Co₇₆Ni₂Si₉P₁₃ amorphous alloy (at.%) by ML-r2SCAN meta-GGA (remark: a learned potential made the glass) -> density (d) 7.99 g/cm^3
a-(SiO₂)₀.₅₃(ZnO)₀.₃₉(BaO)₀.₀₈ by ML-r2SCAN+rVV10 (remark: a learned potential made the glass) -> density (d) 3.58 g/cm^3
a-(In₂O₃)₀.₃₇₉(SiO₂)₀.₅₂₄(ZnO)₀.₀₉₇ by ML-r2SCAN+rVV10 (remark: a learned potential made the glass) -> density (d) 5.05 g/cm^3
a-Fe₄₇Mn₁₀B₃₂Te₁₁ (at.%) by ML-r2SCAN meta-GGA (remark: a learned potential made the glass) -> density (d) 6.80 g/cm^3
amorphous Fe43Si34K23 oxide by ML-r2SCAN+rVV10 (remark: a learned potential made the glass) -> density (d) 3.16 g/cm^3
W₇₉Ni₉Si₃B₉ amorphous alloy (at.%) by ML-r2SCAN meta-GGA (remark: a learned potential made the glass) -> density (d) 16.65 g/cm^3
amorphous Sb19In20Te61 by ML-r2SCAN+rVV10 (remark: a learned potential made the glass) -> density (d) 5.79 g/cm^3
a-(WO₃)₀.₆₈₄(In₂O₃)₀.₃₁₆ by ML-r2SCAN+rVV10 (remark: a learned potential made the glass) -> density (d) 6.44 g/cm^3
a-Ag₁₉Si₈₁ (at.%) by ML-r2SCAN+rVV10 (remark: a learned potential made the glass) -> density (d) 4.57 g/cm^3
a-Al2O3–MgO–TiO2 (65.3 mol% Al2O3, 23.1 mol% MgO, 11.6 mol% TiO2) by ML-r2SCAN+rVV10 (remark: a learned potential made the glass) -> density (d) 3.17 g/cm^3
a-Ga₂₄Zr₁₅Te₄₀Se₂₁ (at.%) by ML-r2SCAN+rVV10 (remark: a learned potential made the glass) -> density (d) 5.24 g/cm^3
amorphous Cr66Co34 oxynitride with 47% N by ML-r2SCAN+rVV10 (remark: a learned potential made the glass) -> density (d) 4.85 g/cm^3